Within ML-r2SCAN with HSE06's shift, a-Y0.51La0.35Zr0.14O1.57 (remark: a learned potential made the glass; this method failed a lab check) is found to have an estimated Tauc gap energy ET of 5.17 eV.